Surrogate-model predictions

* Nb$_{2}$Se(100) on top of Mg(10$\bar{1}$0): ML-predicted r²SCAN+rVV10 work of separation 1.45 J/m²
* Fm-3m CoSi2(110) on P212121 ZnO2H2(001): ML-predicted r²SCAN+rVV10 (remark: this method failed a lab check: work of separation) work of separation 1.26 J/m²
* CuSe$_{2}$(010) on top of RbO(001): ML-predicted r²SCAN+rVV10 (remark: this method failed a lab check: work of separation) work of separation 0.35 J/m²
* ZrSi$_{2}$(010) on top of Pt$_{5}$Se$_{4}$(001): ML-predicted r²SCAN+rVV10 work of separation 2.64 J/m²
* WSi$_{2}$(001) on top of Au(100): ML-predicted r²SCAN+rVV10 work of separation 2.9 J/m²
* I4/mcm TlInTe2(110) on I4/mmm Na2HgO2(110): ML-predicted r²SCAN+rVV10 work of separation 0.38 J/m²
* Al(111) deposited on PbWO$_{4}$(101): ML-predicted r²SCAN+rVV10 (remark: this method failed a lab check: a work of adhesion's change between two substrates) work of separation 0.72 J/m²
* NaCl(100) on top of CeO$_{2}$(111): ML-predicted r²SCAN+rVV10 work of separation 0.29 J/m²
* Na(110) on PtSi(210) (MnP structure): ML-predicted r²SCAN+rVV10 (remark: this method has passed no lab check, and failed one on pairs that react) work of separation 1.66 J/m²
* NiAl(111) on top of IrGe(001): ML-predicted r²SCAN+rVV10 work of separation 3.25 J/m²
* P42/mnm RuO2(100) on P-62m Pd2Si(10-10): ML-predicted r²SCAN+rVV10 work of separation 2.23 J/m²
* La$_{2}$O$_{2}$S(0001) on top of SrMg$_{2}$N$_{2}$(0001): ML-predicted r²SCAN+rVV10 work of separation 0.86 J/m²
* V(110) deposited on bixbyite-type In$_{2}$O$_{3}$(110): ML-predicted r²SCAN+rVV10 (remark: this method failed a lab check: a work of adhesion's change between two substrates) work of separation 4.13 J/m²
* IrGe$_{4}$(10$\bar{1}$1) on top of HgIn(11$\bar{2}$0): ML-predicted r²SCAN+rVV10 work of separation 1.35 J/m²
* Mo$_{2}$N(100) on top of YMg(110): ML-predicted r²SCAN+rVV10 work of separation 2.81 J/m²
* hexagonal NbN(10$\bar{1}$0) on top of Mo$_{2}$C(101): ML-predicted r²SCAN+rVV10 work of separation 3.47 J/m²